Estimates for ideal, clean interfaces

R-3c InF3(0001) on Cmc21 Al4CO4(110)
functional: ML-predicted r2SCAN+rVV10
work of separation: 1.64 J/m²

ZnS(0001)A [P63mc] covered by Bi2Ir2O7(111) [Fd-3m]
functional: ML-predicted r2SCAN+rVV10
remark: this method failed a lab check: work of separation
work of separation: 1.41 J/m²

LaCu2(10-11) [P6/mmm] covered by Ir3Si(001) [I4/mcm]
functional: ML-predicted r2SCAN+rVV10
work of separation: 3.98 J/m²

P4/nmm LaCuOS(001) on R-3m YOF(01-12)
functional: ML-predicted r2SCAN+rVV10
work of separation: 0.78 J/m²

Al2O3(01-12) [R-3c] covered by HfH2(112) [I4/mmm]
functional: ML-predicted r2SCAN+rVV10
remark: this method failed a lab check: work of separation
work of separation: 1.69 J/m²

P-4m2 AlGaAs2(100) [zincblende (110)] on Pnma LaFeO3(100)
functional: ML-predicted r2SCAN+rVV10
work of separation: 2.03 J/m²

La2O2Te(103) [I4/mmm] covered by Tm(10-11) [P63/mmc]
functional: ML-predicted r2SCAN+rVV10
remark: this method failed a lab check: work of separation
work of separation: 1.71 J/m²

ZrGe(001) [Pnma] covered by NbGa3(101) [I4/mmm]
functional: ML-predicted r2SCAN+rVV10
work of separation: 2.44 J/m²